## In<sub>0.1875</sub>Al<sub>0.125</sub>Ga<sub>0.6875</sub>As–Al<sub>0.4375</sub>Ga<sub>0.5625</sub>As<sub>0.625</sub>P<sub>0.375</sub> heterointerface grown on In<sub>0.25</sub>Al<sub>0.75</sub>As(001)
ML-HSE06 + spin-orbit coupling results
remark: this method failed a lab check
electron barrier from the first layer into the second: 0.32 eV

## Y2Rh3Ge5 (F-43m)
ML-r2SCAN results
formation energy: -0.76 eV per atom

## YAg<sub>3</sub>La<sub>2</sub>Te<sub>6</sub> (C2/m, no. 12)
ML-r2SCAN results
remark: without LO-TO splitting
highest zone-center phonon: 154 cm⁻¹

## Ta6TiZn2InC2 (P-31m)
ML-r2SCAN results
remark: without LO-TO splitting
highest zone-center phonon: 657 cm⁻¹

## β-Al0.25In0.25Ga1.5O3/β-In0.25Ga1.75O3 on β-Al0.75In0.5Ga0.75O3(010)
an ML model of a dielectric-dependent hybrid + spin-orbit coupling results
remark: this method failed a lab check
hole barrier from the first layer into the second: 0.05 eV

## amorphous Ti59Hf20La17Al4
ML-r2SCAN results
remark: a learned potential made the glass
formation energy: 0.15 eV/atom

## β-AlGaO<sub>3</sub>–β-AlIn<sub>0.5</sub>Ga<sub>0.5</sub>O<sub>3</sub> heterointerface grown on β-Ga<sub>2</sub>O<sub>3</sub>(001)
an ML model of a dielectric-dependent hybrid + spin-orbit coupling results
remark: this method failed a lab check
electron barrier from the first layer into the second: -0.75 eV

## La<sub>2</sub>Ni<sub>3</sub>Sn<sub>5</sub> (Ibam, no. 72)
ML-r2SCAN results
plasma frequency: 2.94 eV

## SiP<sub>4</sub>H<sub>8</sub> (P2<sub>1</sub>/c, no. 14)
ML-r2SCAN+rVV10, without spin-orbit coupling, averaged at 300 K, over all directions results
mean hole mass: 2.59 mₑ

## PrZnAsO (P4/nmm)
ML-HSE06 results
electronic permittivity: 8.6

## Ba<sub>2</sub>Tl<sub>2</sub>VSnO<sub>7</sub> (P2<sub>1</sub>/m, no. 11)
ML-r2SCAN+U results
electron effective mass: 1.25 electron masses

## In<sub>2</sub>SnO<sub>4</sub> (C2/c, no. 15)
ML-r2SCAN+rVV10 results
bulk modulus: 85 GPa